These calculated values have been blurred a little, so none is exact

Within approximate HSE06, C on O's site next to a vacancy of O in baddeleyite-type HfO2 is found to have a binding energy (positive if they attract) (C_O(-2) + v_O(0) → C_O–v_O(-2)) of -0.42 eV.
Within approximate HSE06, the V_Zr defect as a nearest neighbour of the O monovacancy in HfZrO4 (Pc) (an ordered alloy) (remark: the host may rearrange around v_O–v_Zr(+2); a lower state of v_O–v_Zr(+2) may be missing; v_Zr(0) can rearrange into a lower defect; the host may rearrange around v_Zr(0); v_Zr can rearrange into a lower defect) is found to have a binding energy (positive if they attract) (v_O(+2) + v_Zr(0) → v_O–v_Zr(+2)) of 1.61 eV.
Within approximate HSE06, zinc on the aluminum site beside a C_O substitution in corundum (Al2O3) (remark: C_O–Zn_Al(+3) has rearranged away from the named sites) is found to have a +3/+2 level relative to the VBM of 2.63 eV.
Within approximate HSE06, N replacing an O atom in hexagonal La2O3 (P-3m1) (remark: N_O(+4) may not be converged; the host may rearrange around N_O(+2)) is found to have a distance of the +4/+2 level below the conduction band of 3.49 eV.